Compound	Theory	Remark	Work of separation [J/m²]
Co(0001) on BAs(110) (zinc blende structure)	ML-r2SCAN+rVV10	this method failed a lab check	2.55
V-ended V3Si(001)–Pb(001) interface	ML-r2SCAN+rVV10	this method failed a lab check	2.01
Co(0001) on Ti-ended Ti2SnC(0001) (211 MAX structure)	ML-r2SCAN+rVV10	this method failed a lab check	4.94
NiSi(111)–Ca(111) interface	ML-r2SCAN+rVV10	this method failed a lab check	2.51